Estimated by a model fitted to DFT

wurtzite aluminum nitride, Ga-for-Al substitution next to interstitial vanadium / ML-predicted HSE06 hybrid DFT (remark: shallow levels aren't counted) / E(2+/1+) - E_VBM: 2.73 eV
monoclinic hafnia, Si-for-Hf substitution next to interstitial Na (Si_Hf–Na_i) / surrogate HSE06 hybrid DFT (remark: shallow levels aren't counted) / E(1+/0) - E_VBM: 4.51 eV
wurtzite zinc(II) oxide, interstitial Fe next to interstitial Ni (Fe_i–Ni_i) / ML-predicted HSE06 hybrid DFT (remark: shallow levels aren't counted) / E_CBM - E(1+/0): 0.04 eV
4H-silicon carbide, B-for-Si substitution next to a N-for-Si substitution (B_Si–N_Si) / surrogate HSE06 hybrid DFT (remark: shallow levels aren't counted) / E(1+/0) - E_VBM: 0.01 eV
HfZrO4 in Pc, As on Hf's site next to P on O's site, an ordered alloy / estimated HSE06 hybrid DFT / pairing energy for As_Hf• + P_O′ → (As_Hf–P_O)× (positive means attraction): 1.93 eV
β-Ga2O3 in C2/m, Si on Ga's site next to interstitial Cr / ML-HSE06 hybrid DFT / pairing energy for Fermi level at the host's own trapped hole's level (positive means attraction): -1.03 eV
ZB indium(III) phosphide, Ga-for-In substitution next to a Ti-for-In substitution (Ga_In–Ti_In) / ML-HSE06 hybrid DFT / pairing energy for n-type limit, EF = Ec (positive means attraction): -0.03 eV
alpha-aluminum oxide, In-for-Al substitution next to a Sc-for-Al substitution (In_Al–Sc_Al) / surrogate HSE06 hybrid DFT / pairing energy for In_Al′′ + Sc_Al× → (In_Al–Sc_Al)′′ (positive means attraction): 0.73 eV
bixbyite indium(III) oxide in Ia-3, S-for-O substitution next to interstitial Ni (S_O–Ni_i) / estimated HSE06 hybrid DFT (remark: shallow levels aren't counted) / E(1+/0) - E_VBM: 2.38 eV
baddeleyite (zirconium dioxide), P-for-Zr substitution next to an O self-interstitial (P_Zr–O_i) / estimated HSE06 hybrid DFT / pairing energy for P_Zr• + O_i′′ → (P_Zr–O_i)′ (positive means attraction): 1.22 eV
diamond cubic silicon in Fd-3m, substitutional Ge next to substitutional P (Ge_Si–P_Si) / surrogate HSE06 hybrid DFT / pairing energy for p-type limit, EF = Ev (positive means attraction): -0.01 eV
ZB gallium(III) arsenide, Cl-for-As substitution next to a Si-for-Ga substitution (Cl_As–Si_Ga) / ML-estimated HSE06 hybrid DFT / pairing energy for neutral pair from neutral constituents (positive means attraction): 0.43 eV
wurtzite gallium(III) nitride in P63mc, Lu-for-Ga substitution next to a Mn-for-Ga substitution (Lu_Ga–Mn_Ga) / ML-HSE06 hybrid DFT (remark: shallow levels aren't counted) / E(2+/1+) - E_VBM: 0.39 eV
zinc-blende boron arsenide in F-43m, V_B-mediated Ta_B diffusion, q=-1 / ML-HSE06 hybrid DFT / migration barrier: 3.93 eV
Ge in Fd-3m, Si migration by the interstitial mechanism, diamond-cubic, charge +2 / ML-predicted r2SCAN meta-GGA / migration barrier: 1.07 eV
β-silicon nitride in P63/m, Ge-for-Si substitution next to interstitial vanadium / surrogate HSE06 hybrid DFT (remark: shallow levels aren't counted) / E(2+/1+) - E_VBM: 2.13 eV